Surrogate-model predictions

We ran ML-r2SCAN+rVV10 on a film of Pt2Ge3(100) on hafnium(10-10) and found that its work of separation is 4.08 J/m².